Surrogate-model predictions

formula	method	remark	work of separation [J/m²]
CrBr3(0001) (R-3)/Ag2MoO4(111) (Fd-3m)	ML-predicted r²SCAN+rVV10	-	0.28
Pm-3m ZrIr3(111) on P63/mmc Os(10-11)	ML-predicted r²SCAN+rVV10	-	6.17
Si2N2O(110) (Cmc21)/CaNb2O6(010) (Pbcn)	ML-predicted r²SCAN+rVV10	-	2.2
Ac(110) (Fm-3m)/RuSi(110) (P213)	ML-predicted r²SCAN+rVV10	this method failed a lab check: work of separation	2.9
Au(111)/TiAl-terminated Ti3AlN(111)	ML-predicted r²SCAN+rVV10	this method has passed no lab check, and failed one on pairs that react	3.32
CoAsS(010) (Pca21)/Sb2Se3(100) (Pnma)	ML-predicted r²SCAN+rVV10	-	0.46
PdCoO2(0001) (R-3m)/HfRu(100) (Pm-3m)	ML-predicted r²SCAN+rVV10	-	6.55
Sr(0001) (P63/mmc)/TaIr3(111) (Pm-3m)	ML-predicted r²SCAN+rVV10	-	2.63
CoAl(110)/MgF2(100)	ML-predicted r²SCAN+rVV10	this method failed a lab check: a work of adhesion's change between two substrates	0.4
C2/c Ta6S(10-1) on I4/mmm TiGa3(112)	ML-predicted r²SCAN+rVV10	-	3.23
NiGe(101) (Pnma)/TbZn(110) (Pm-3m)	ML-predicted r²SCAN+rVV10	-	2.83
P4/mcc NbTe4(111) on Fddd RuGa2(010)	ML-predicted r²SCAN+rVV10	this method failed a lab check: work of separation	1.73
YGe3(021) (Cmcm)/Zr5Te4(100) (I4/m)	ML-predicted r²SCAN+rVV10	-	1.35
V2AlC(0001) (P63/mmc)/Ti8C5(01-12) (R-3m)	ML-predicted r²SCAN+rVV10	-	4.15
BaO(100) (Fm-3m)/ZnGa2Te4(100) (I-4)	ML-predicted r²SCAN+rVV10	-	0.32
LaNi2(111) (Fd-3m)/CoSi2(111) (Fm-3m)	ML-predicted r²SCAN+rVV10	-	3.05
Li2Se(110) (Fm-3m)/BaSnO3(110) (Pm-3m)	ML-predicted r²SCAN+rVV10	-	1.37
Nb3Se4(10-10) (P63/m)/Al(111) (Fm-3m)	ML-predicted r²SCAN+rVV10	-	1.4
Ti3B4(001) (Immm)/Pt2Si3(0001) (P63/mmc)	ML-predicted r²SCAN+rVV10	-	3.68
K2O(111) (Fm-3m)/TlSbTe2(0001) (R-3m)	ML-predicted r²SCAN+rVV10	-	0.49
Pd7Se4(010) (P21212)/Nb3Si(110) (P42/n)	ML-predicted r²SCAN+rVV10	-	3.97
FePt(001) (P4/mmm)/ZnO(10-10) (P63mc)	ML-predicted r²SCAN+rVV10	this method failed a lab check: work of separation	1.96
YGa2(11-20) (P6/mmm)/ThNi2(0001) (P6/mmm)	ML-predicted r²SCAN+rVV10	-	3.66
AuSn(0001) (P63/mmc)/CdSe(0001)A (P63mc)	ML-predicted r²SCAN+rVV10	this method failed a lab check: work of separation	1.1
ScRh3(100) (Pm-3m)/CoSi(100) (P213)	ML-predicted r²SCAN+rVV10	-	4.36
NdCd(110) (Pm-3m)/ScPdSb(110) (F-43m)	ML-predicted r²SCAN+rVV10	this method failed a lab check: work of separation	1.98
NaBr(100) (Fm-3m)/CuCrO2(1-102) (R-3m)	ML-predicted r²SCAN+rVV10	-	0.43
BaSrTi2O6(110) (I4mm) [perovskite (100)]/SrSnO3(010) (Pnma)	ML-predicted r²SCAN+rVV10	-	2.98
Cu(111)/α-cristobalite-structured SiO2(001)	ML-predicted r²SCAN+rVV10	this method failed a lab check: a work of adhesion's change between two substrates	1.51
TaN(100) (Fm-3m)/CoB(001) (Pnma)	ML-predicted r²SCAN+rVV10	-	3.68
PbS(100) (Fm-3m)/RbErS2(0001) (R-3m)	ML-predicted r²SCAN+rVV10	-	0.22
I41/a CaZnF4(101) on I-42d ZnGeP2(101)	ML-predicted r²SCAN+rVV10	-	0.88